Machine-learning estimates, not calculations

Task: estimate the surrogate HSE06 result for Sb substituting for Si directly beside the F_Ge substitutional defect in zinc-blende SiGe in F-43m (an ordered alloy).
Answer: binding energy when E_F lies at mid-gap 1.15 eV

Task: estimate the ML-HSE06 result for the Ba-on-Zr substitution as a nearest neighbour of a single Al atom replacing Zr in monoclinic ZrO2 in P21/c.
Answer: binding energy (positive if they attract) (between neutral defects) 1.89 eV

Task: estimate the surrogate HSE06 result for substitutional As on the In sublattice paired with an extra, interstitial Co atom in bixbyite In2O3 in Ia-3.
Answer: binding energy, neutral complex from neutral partners 0.72 eV

Task: estimate the ML-predicted HSE06 result for a vacant nitrogen site beside cadmium on the aluminum site in 2H-AlN.
Answer: binding energy for all-neutral constituents 5.23 eV